Machine-learning estimates, not calculations

I4/mmm SrGa4(112) on Pnma TcP3(100)
functional: surrogate r²SCAN+rVV10
remark: this method failed a lab check: work of separation
work of interfacial separation: 1.48 J/m^2